# Values estimated by a neural network

Na$_3$CeNp$_2$N$_6$ in C2/m by ML-r²SCAN -> shear elastic modulus 49 GPa
Ge/In0.125Al0.625Ga0.25As0.5Sb0.5 on InP(001) by ML-HSE06+SOC (remark: this method failed a lab check) -> CBO (In$_{0.125}$Al$_{0.625}$Ga$_{0.25}$As$_{0.5}$Sb$_{0.5}$ relative to Ge) 0.76 eV
In$_2$Hf$_2$O$_7$ in Cmc2$_1$, (100)-oriented surface, from the bulk band edges by ML-HSE -> E$_{vac}$ − E$_{VBM}$ 7.57 eV
Ba2V2O7 in P-1, Mo on V's site by an ML model of the study of a defect (r²SCAN, against HSE06's band edges) (remark: further charges may be stable) -> defect formation energy at mid-gap under the most favorable growth conditions -0.70 eV
amorphous (ZrO$_2$)$_{0.698}$(Al$_2$O$_3$)$_{0.101}$(Ga$_2$O$_3$)$_{0.083}$(HfO$_2$)$_{0.118}$ by ML-r²SCAN+rVV10 (remark: a learned potential made the glass) -> ρ 5.60 g/cm³
DyNa₈Te₂As₃ in P2₁/m by ML-r²SCAN -> bulk modulus B$_0$ 27.8 GPa
BaCo$_2$S$_2$ in I4$_1$/amd, (103)-oriented surface by ML-r²SCAN -> E$_{vac}$ − E$_{VBM}$ 3.66 eV
SrIr$_4$Ca in F$\bar{4}$3m by ML-r²SCAN -> bulk modulus B$_0$ 168 GPa